Learned estimates of DFT results for materials that may not exist (not first-principles results).

[ML-DFT-r2SCAN] Ti3BiS (P2_1/m, No. 11): elastic constant (C13) = 56 GPa
[ML-DFT-r2SCAN] Ca3RuPt2 (P4/mmm): elastic constant (C13) = 55 GPa
[ML-DFT-r2SCAN] LiYCuAsN (P4/nmm): elastic constant (C13) = 56 GPa
[ML-DFT-r2SCAN] Sc2AlRu2 (Immm, No. 71): elastic constant (C13) = 98 GPa
[ML-r2SCAN+U] Co5Cd3O16 (Cm, No. 8): elastic constant (C13) = 78 GPa
[ML-DFT-r2SCAN] BaRh5 (P-62m): elastic constant (C13) = 92 GPa
[ML-DFT-r2SCAN] HfTaCo4 (C2/m, No. 12): elastic constant (C13) = 131 GPa
[ML-DFT-r2SCAN] TiVN3 (C2/c, No. 15): elastic constant (C13) = 126 GPa
[ML-DFT-r2SCAN] MgNi7Si2 (I4/mmm, No. 139): elastic constant (C13) = 148 GPa
[ML-DFT-r2SCAN] LaMg4Ga2 (Cmmm, No. 65): elastic constant (C13) = 35 GPa
[ML-DFT-r2SCAN] BBaAl2 (Pnma, No. 62): elastic constant (C13) = 28 GPa
[ML-r2SCAN+rVV10] Te20Ir2Os5Pt3 (Pmmn, No. 59): elastic constant (C13) = 59 GPa
[ML-DFT-r2SCAN] Ca3Ni4Al7 (C2/m, No. 12): elastic constant (C13) = 52 GPa
[ML-DFT-r2SCAN] La3Ag2Ca (P-3m1, No. 164): elastic constant (C13) = 24 GPa
[ML-DFT-r2SCAN] Y2PdPt3Ge4 (P-4m2): elastic constant (C13) = 136 GPa
[ML-DFT-r2SCAN] NdGaTl (P-62m, No. 189): elastic constant (C13) = 43 GPa
[ML-DFT-r2SCAN] ScTi16Bi2P (Cmcm): elastic constant (C13) = 74 GPa
[ML-DFT-r2SCAN] TiGa2 (P6_3/mmc, No. 194): elastic constant (C13) = 67 GPa
[ML-DFT-r2SCAN] Os3NbFe8 (R3m, No. 160): elastic constant (C13) = 143 GPa
[ML-DFT-r2SCAN] MnCoRh6 (P4/mmm, No. 123): elastic constant (C13) = 186 GPa
[ML-DFT-r2SCAN] Sr3Tl2O5Te (P4/mmm, No. 123): elastic constant (C13) = 33 GPa
[ML-r2SCAN+U and HSE06] V7ZnBiB6O20 (P2_1/c, No. 14): elastic constant (C13) = 115 GPa
[ML-DFT-r2SCAN] Sc3PdAg5 (P-62m): elastic constant (C13) = 71 GPa
[ML-DFT-r2SCAN] HfNiIrPd (Pmmm): elastic constant (C13) = 177 GPa